# Values estimated by a neural network

Compound, Space group, Case, Method, Result
SrNiGe2O6, "C2/c, #15", (110) slab, an ML model of the study of adsorption in HSE06+D4 (starting from r2SCAN's structures), ΔE_ads of H (HSE06-D4) 0.24 eV
Cd2SnPbN4, Pmn21, (010) surface, ML-RPBE, energy of adsorption of CO (GGA-RPBE) -0.74 eV
ErTi2Pt9, "P4/mmm, #123", (102) slab, an ML model of the study of adsorption in HSE06+D4 (starting from r2SCAN+rVV10's structures), ΔE_ads of H (HSE06-D4) -1.00 eV
Zr3Y, P21/m, (001) surface, ML-r²SCAN, ΔE_ads(H2O) at the r²SCAN level -1.01 eV